Rough figures, taken from calculations and perturbed at random

## hexagonal La2O3 (P-3m1, trigonal), O_{i}–Zr_{La} center
approximate DFT-HSE06 results
remark: the host may rearrange around Zr_La–O_i(-3)
pairing energy (Zr_{La}^{-1} + O_{i}^{-2} ⇌ (Zr_{La}-O_{i})^{-3}, positive = bound): 0.82 eV